Estimates, from a fitted model

For each compound: ML-estimated second-order elastic constant C44 [GPa]; ML-estimated volume per atom [Å³/atom]; ML-estimated thermal conductivity [W/(m K)]; ML-estimated Debye temperature [K]
Pd3S (space group Pm-3n), 38 15.0 6.4 231
rubidium strontium fluoride, 16 20 2.4 295
Pt0.86Ru0.14, 90 14.9 37 255